Recall that the ML-estimated band gap of Zn₂GeS₄ is 3.25 eV.

The ML-estimated optical refractive index of NaB(SiO₃)₂, for what it's worth, is 1.67.

AgIn₀.₉₈Sn₀.₀₂O₂ — ML-estimated direct band gap: 3.08 eV

Correction: the ML-estimated formation enthalpy per atom of Si₀.₀₅Ge₀.₉₅Se is -0.26 eV atom⁻¹.

PdOS (RT): ML-estimated bandgap = 1.33 electron volts

The ML-estimated forbidden gap shown by Sr₅ZrCo₂N₆ is 0.8 eV.

So the ML-estimated formation enthalpy of Sc₃CrO₆ is -3.53 eV/atom.

hexagonal TaN₀.₇₄₅₂S₀.₀₆₄₈O₀.₁₃ (P6̄2m) — ML-estimated lattice constant: 6.74 Angstrom

Exercise 4. Use the fact that the ML-estimated volume modulus of BiK3O5Sn2 is 31 GPa.

Take the ML-estimated bandgap of Si₀.₉₂Ge₀.₀₈O₂ to be 8.36 eV.

The ML-estimated incompressibility of Ti₅In₂Ni₃ is 129 GPa.

Among its properties, Mo₁₃N₃₄ has an ML-estimated static dielectric constant ε_s of 8.9.